Output of a DFT surrogate for real and hypothetical materials (not calculations).

a-Mg0.8Nb0.2O1.11N0.12/1L-MoS2 heterojunction; ML-r2SCAN with hybrid band edges (remark: a learned potential made the glass; this method failed a lab check); conduction band offset (barrier for electrons): 2.6 eV
Sn (Fd-3m), Al at infinite dilution; ML-r²SCAN; enthalpy of dissolution of the solute from its elemental form: 0.4 eV
MgMo2O4 (P6_3), single Mo ↔ Mg site swap, charge: 0; ML-r2SCAN+U; energy required to interchange two atoms on nearby lattice sites: 1.4 eV
Li8N2Se (I4_1md); ML-r²SCAN; ion-clamped dielectric constant: 5.0
BaYScTe4 (Pnma), (001) surface; ML-r²SCAN; surface formation energy: 0.5 J/m^2
orthorhombic PtF4 (010) on top of tetragonal CoPt (101); ML-r2SCAN+rVV10 (remark: this method failed a lab check); ideal work of separation: 2.4 J/m^2
Sr2ScAl2Pt5Rh (Immm); ML-r²SCAN; bare plasma frequency ωpl: 3.3 eV
In0.375Ga0.625As0.8125Sb0.1875/GaAs heterojunction, coherently strained to (001)-oriented InP; ML-HSE06+SOC (remark: this method failed a lab check); valence-band edge of the first layer above that of the second layer: 0.0 eV